Machine-learning estimates, not calculations

compound; functional; remark; work of separation [J/m²]
Pm-3m ScAl3(110) on P4/nmm TaMoN(001); ML-r2SCAN+rVV10; -; 1.74
Cmcm InVO4(010) on I4/mmm Bi2O2Se(112); ML-r2SCAN+rVV10; -; 1.11
P-3m1 ZrTe2(0001) on Pmmn Cu3Ge(001); ML-r2SCAN+rVV10; -; 0.77
MgTa₂O₆(100) covered by LuPO₄(110); ML-r2SCAN+rVV10; -; 2
SiO₂(101) (P4₁2₁2) covered by TaB(001); ML-r2SCAN+rVV10; this method failed a lab check: work of separation; 2.71
R-3m Cs2O(10-14) on P-4m2 CdZnTe2(001) [zincblende (100)]; ML-r2SCAN+rVV10; -; 0.39
Ag₃PSe₄(010) covered by CdCl₂(0001); ML-r2SCAN+rVV10; -; 0.22
Cd(0001)/CdF₂(111) interface; ML-r2SCAN+rVV10; this method failed a lab check: a work of adhesion's change between two substrates; 0.61
Fm-3m Au(100) on I-42d MgGeP2(101); ML-r2SCAN+rVV10; this method failed a lab check: work of separation; 1.74
FeCo(110) covered by CuAl(112̄); ML-r2SCAN+rVV10; -; 3.44
SrZnO₂(101) covered by Ni₃Sn₄(100); ML-r2SCAN+rVV10; this method failed a lab check: work of separation; 1.57
LiTa₃O₈(010) covered by Zr₃GeO₈(103); ML-r2SCAN+rVV10; -; 1.61
Pm-3m FeRh(100) on F-43m GaN(100); ML-r2SCAN+rVV10; this method failed a lab check: work of separation; 4.09
Gd₃BiO₃(201̄) covered by MgAl₂Se₄(0001); ML-r2SCAN+rVV10; -; 0.67
Sr₂Ge(010) covered by CaMg₂Bi₂(0001); ML-r2SCAN+rVV10; -; 1.14
Pnma Ir2Si(010) on Fm-3m ScAs(100); ML-r2SCAN+rVV10; -; 2.27
Al3Sc(111) on SiO2(100) (rutile structure); ML-r2SCAN+rVV10; this method failed a lab check: a work of adhesion's change between two substrates; 0.43
TiAl₃(112) covered by HoHg(110); ML-r2SCAN+rVV10; -; 2.36
Rh(111) on CaMoO4(001) (scheelite structure); ML-r2SCAN+rVV10; this method failed a lab check: a work of adhesion's change between two substrates; 1
NbRu(111) covered by CoPt(101); ML-r2SCAN+rVV10; -; 4.41
AuSn(0001) covered by AcH₂(111); ML-r2SCAN+rVV10; -; 2.66
Hf₂Ge(211) covered by VN(100); ML-r2SCAN+rVV10; -; 2.93
PtGe₂(101) covered by YbIn(110); ML-r2SCAN+rVV10; -; 2.19
tetragonal MoO₂(101) covered by YCo₅(101̄0); ML-r2SCAN+rVV10; -; 2.5